Estimated by a model fitted to DFT

* PtCoO₂(0001) (R3̄m)/Co(0001) (P6₃/mmc) stack: ML-estimated r2SCAN+rVV10 W_sep 5.6 J m⁻²
* Im-3m Nb(110) on Fm-3m PtIn2(110): ML-estimated r2SCAN+rVV10 W_sep 3.4 J m⁻²
* Nb(110)/Sc-terminated ScB₂(0001) (aluminium diboride type) interface: ML-estimated r2SCAN+rVV10 (remark: this method has passed no lab check, and failed one on pairs that react) W_sep 3.3 J m⁻²
* Im-3m Li(100) on I4/mmm TiAl3(101): ML-estimated r2SCAN+rVV10 W_sep 2.1 J m⁻²
* IrSi(011) (Pnma)/ScS(100) (Fm3̄m) stack: ML-estimated r2SCAN+rVV10 W_sep 2.1 J m⁻²
* W(111) (Im3̄m)/Nd₂O₂Se(0001) (P3̄m1) stack: ML-estimated r2SCAN+rVV10 (remark: this method failed a lab check: work of separation) W_sep 2 J m⁻²
* Fd-3m PrPt2(111) on P4/mmm TiAlN2(001) [rock salt (100)]: ML-estimated r2SCAN+rVV10 W_sep 2.2 J m⁻²
* P63/mmc Tb(0001) on P63/mmc ZrNi3(10-11): ML-estimated r2SCAN+rVV10 W_sep 4 J m⁻²